Rough figures, taken from calculations and perturbed at random.

At the approximate DFT (r2SCAN) level, the energy relative to the main interface site (in place of Ge, in the first atomic layer of Ge) for nitrogen substituted for germanium or silicon at the interface of Ge grown on Si(110) (1.59×10¹⁴ cm⁻²) (remark: another sort of site lies lower) is about 0.55 eV.
Next is the Sb-on-As substitutional defect at the interface of Al0.25Ga0.75As on (001)-oriented GaAs (1.56×10¹⁴ cm⁻²), where approximate DFT (r2SCAN) puts the energy relative to the main interface site (in place of As, in the eighth atomic layer of GaAs) at about 0.00 eV.
In the approximate hybrid DFT (HSE06) description of O in an interfacial interstitial site of the Ge-on-Si0.25Ge0.75(001) heterostructure (1.59×10¹⁴ cm⁻²) (remark: the alloy is an ordered stand-in), the energy relative to the main interface site (as an interstitial, in the interior of Si0.25Ge0.75) is about 0.05 eV.
Checked the approximate DFT (r2SCAN) energy relative to the main interface site (in place of N, in the interior of GaN) for the Te-on-N substitutional defect at the interface of AlN on (0001)-oriented GaN (2.85×10¹⁴ cm⁻²) and got about -0.03 eV.
The table lists the approximate DFT (r2SCAN) energy relative to the main interface site (in place of Si, in the interior of Si0.5Ge0.5) for Bi in place of Ge or Si at the interface of Si0.5Ge0.5 on Ge(001) (1.55×10¹⁴ per cm²) (remark: the alloy is an ordered stand-in) as 0.0 eV.
We consider substitutional Te on Ge or Si sites at the Si0.75Ge0.25/Si(110) interface (1.19×10¹⁴ cm⁻²) (remark: the alloy is an ordered stand-in), for which the approximate DFT (r2SCAN) energy relative to the main interface site (in place of Si, in the fifth atomic layer of Si) is 0.1 eV.
With exchange and correlation described by approximate DFT (r2SCAN), the energy relative to the main interface site (as an interstitial, in the interior of Al0.25Ga0.75As) for Al0.25Ga0.75As on GaAs(001) with Cl incorporated interstitially at the interface (1.56×10¹⁴ cm⁻²) is about 0.00 eV.
The energy relative to the main interface site (as an interstitial, in the interface) that approximate hybrid DFT (HSE06) assigns to H as an interstitial at the interface of GaAs on Ge(001) (1.55×10¹⁴ per cm²) (remark: another sort of site lies lower) is 0.09 eV.
Based on approximate DFT (r2SCAN), the energy relative to the main interface site (in place of Ga, in the second atomic layer of GaAs) for Ge replacing Al or Ga at the interface of Al0.5Ga0.5As grown on GaAs(001) (1.56×10¹⁴ cm⁻²) is estimated at 0.1 eV.
